Calculated results with some random noise added

When N on O's site next to Y on Ti's site in anatase TiO2 (I41/amd) is calculated with approximate HSE06 hybrid DFT (remark: N_O–Y_Ti(+6) may not be converged; N_O–Y_Ti(+4) has rearranged away from the named sites; N_O–Y_Ti(+4) may not be converged; the host may rearrange around N_O–Y_Ti(+4); the host may rearrange around N_O–Y_Ti(+6)), the (6+/4+) thermodynamic transition level above the valence band edge is 1.19 eV.
We ran approximate HSE06 hybrid DFT on F on O's site next to S on O's site in monoclinic HfO2 (P21/c) (remark: F_O–S_O(+5) may not be converged; a level of F_O–S_O may be missing) and found that its binding energy E$_b$ for F$_\text{O}^{+}$ + S$_\text{O}^{4+}$ -> (F$_\text{O}$–S$_\text{O}$)$^{5+}$ (positive means attraction) is -0.95 eV.
When arsenic hopping between interstitial positions in θ-aluminum oxide (C2/m) (q = -1) is calculated with approximate r2SCAN meta-GGA, the migration energy along [0 1 0] is 0.24 eV.
We ran approximate HSE06 hybrid DFT on C on Si's site next to interstitial Ni in diamond cubic Si (Fd-3m) and found that its binding energy E$_b$ for n-type limit, E$_F$ = E$_c$ (positive means attraction) is -0.2 eV.